Machine-learning estimates for materials that may not exist (not calculations).

crystal; space group; method; plasma frequency [eV]
PdNb8; I4/mmm, No. 139; ML-DFT-r2SCAN; 4.95